Sr6Bi2NF (Fm-3m, cubic) by ML-r2SCAN+rVV10 => color coordinate L* 51.2
LaMg5Ni2 (Immm, orthorhombic) by ML-r2SCAN => color coordinate L* 84.1
Ra2CaAgN (P4/mmm, tetragonal) by ML-r2SCAN => color coordinate L* 57.3
Co2TiSb (P63/mmc, hexagonal) by ML-r2SCAN => color coordinate L* 78.0